ML estimates

LuBS3 (Ama2), neutral S vacancy, S-rich by ML-r2SCAN+rVV10 -> E_f 3.6 eV
In0.9375Ga0.0625As0.5P0.5/InAsP (P content 81.25%) heterojunction, pseudomorphic on GaAs(001) by ML-HSE06 + spin-orbit coupling (remark: this method failed a lab check) -> CBO (InAs0.1875P0.8125 relative to In0.9375Ga0.0625As0.5P0.5) 0.1 eV
triclinic IrAg32O16N15S8 (No. 1), (03-1) surface, from the bulk band edges by ML-hybrid DFT (HSE06) -> ionisation energy 5.9 eV
rhombohedral Rh2CrAlCa6O12 (No. 167) by ML-r2SCAN+U -> hole effective mass mp* 5 mₑ
orthorhombic Al4CdAs4S (No. 44), arsenic vacancy by ML-hybrid DFT (HSE06) (remark: further charges may be stable) -> transition level ε(+1/0) measured from the VBM 1.3 eV
interface between Ti and amorphous SiO2 by ML-DFT (r2SCAN) (remark: a learned potential made the glass) -> unrelaxed interfacial separation energy per unit area 3.5 J/m²
Pd7Se4 (100) [P21212] contact on Sr2TiO4 (001) [I4/mmm] by ML-r2SCAN+rVV10 with HSE06 band edges (remark: this method failed a lab check) -> electron injection barrier 1.3 eV
trigonal BiAl2As3O12 (No. 157), (10-10) surface by ML-DFT (r2SCAN) -> ionisation energy 7.8 eV
Im-3m Ra(110) on P4/nmm Ti2Se(001) by ML-r2SCAN+rVV10 (remark: this method failed a lab check) -> work of separation 0.9 J/m²
Fe3SnGe2 (P6/mmm), (20-21) surface by an ML model of the study of adsorption in HSE06 (starting from r2SCAN+rVV10's structures) -> ΔE_ads(H2O) at the HSE06 level -0.5 eV
triclinic gallium aluminum oxide Ga7AlO12 (No. 2), copper atom occupying a gallium lattice site by ML-r2SCAN with HSE06 band edges (remark: further charges may be stable) -> transition level ε(+1/0) measured from the VBM 0.8 eV
Al0.53Y0.34Nb0.09Si0.04O1.61 glass by an ML model of a learned potential -> volumetric mass density 4.1 g/cm^3